Surrogate-model predictions

Task: estimate the estimated HSE06 result for Mo at a Hf site next to Re substituting for Hf in HfO2 (space group Pca21).
Answer: defect-pair binding energy for Mo_Hf(0) + Re_Hf(0) → Mo_Hf–Re_Hf(0) 0.22 eV

Q: What does surrogate HSE06 give for Sb substituting for Ge paired with a Sr atom occupying a Ge site in germanium?
A: The binding energy evaluated at the conduction band's bottom is 0.75 eV.

Q: What does ML-predicted HSE06 give for the Sr_Zn substitutional defect as a nearest neighbour of the H_i defect in zinc-blende ZnS?
A: The binding energy (Fermi level at mid-gap) is 0.37 eV.

Q: What does estimated HSE06 give for the nearest-neighbour pair of the V_In defect and one Si atom in place of a host In atom in InGaZnO4 (space group P2/m) (an ordered alloy)?
A: The binding energy (positive if they attract) (between neutral defects) is 2.52 eV.

Task: estimate the surrogate HSE06 result for one Au atom in place of a host Si atom adjacent to a single N interstitial in zinc-blende SiGe (space group F-43m) (an ordered alloy).
Answer: pair binding energy for a Fermi level at the conduction band's bottom 0.14 eV

Task: estimate the surrogate HSE06 result for the I_C-Mg_C complex in diamond.
Answer: binding energy (positive if they attract) (Fermi level at mid-gap) 5.67 eV

Task: estimate the surrogate HSE06 result for the Y-on-Si substitution paired with a single Ga atom replacing Si at nearest-neighbour distance in silicon.
Answer: binding energy (positive if they attract) (Ga_Si(-1) + Y_Si(+2) → Ga_Si–Y_Si(+1)) 1.43 eV

Task: estimate the ML-estimated HSE06 result for a single Ge atom replacing Si paired with a single S atom replacing N at nearest-neighbour distance in β-Si3N4.
Answer: binding energy (positive if they attract) (Fermi level at the valence band's top) 0.13 eV

Task: estimate the ML-estimated HSE06 result for a nearest-neighbor pair of P on the O site and As substituting for O in wurtzite ZnO.
Answer: binding energy at E_F = the valence band's top 0.82 eV

Q: What does ML-estimated HSE06 give for La at a site normally held by Al and P at a site normally held by N side by side in wurtzite AlN?
A: The binding energy for La_Al(0) + P_N(+1) → La_Al–P_N(+1) is 0.36 eV.

Q: What does ML-predicted HSE06 give for the complex formed by a vanadium interstitial defect and substitutional Al on the Ca site in fluorite calcium difluoride?
A: The Eb (> 0 is attractive) for (Al_Ca-vanadium_i)⁻² formed from Al_Ca⁻¹ + vanadium_i⁻¹ is 0.97 eV.

Task: estimate the estimated HSE06 result for an interstitial F atom and an empty Zr lattice site side by side in m-ZrO2.
Answer: binding energy with pair and constituents neutral 0.59 eV

Task: estimate the ML-HSE06 result for the Y_Al-Cl_i complex in corundum (Al2O3).
Answer: binding energy of the neutral pair 0.55 eV

Q: What does ML-HSE06 give for a nearest-neighbor pair of a C interstitial and Cl in place of one O atom in beta-Ga2O3 (space group C2/m)?
A: The energy released by the reaction Cl_O(+1) + C_i(+2) → Cl_O–C_i(+3) is -1 eV.

Q: What does estimated HSE06 give for the Be_In substitutional defect and the Sn-on-In substitution side by side in bixbyite In2O3 (space group Ia-3)?
A: The neutral complex dissociation energy is 1.89 eV.

Q: What does estimated HSE06 give for a complex of a La_Ti substitution and niobium at a titanium site in rutile TiO2?
A: The binding energy of the complex formed via La_Ti(0) + Nb_Ti(+1) → La_Ti–Nb_Ti(+1) is 0.02 eV.